Take the ML-estimated hardness of Na₅Ga₀.₇Fe₀.₃O₄ to be 410 HV.
This thesis concerns CaAg2Sn2 (I4/mmm), which has an ML-estimated lattice constant c of 12.00 Å.
In Ba₂CaReS₆, ML-estimated volume per atom is 25 Å³.
Properties of Ba₂SnO₂S₂
ML-estimated band gap: 3.42 electron volts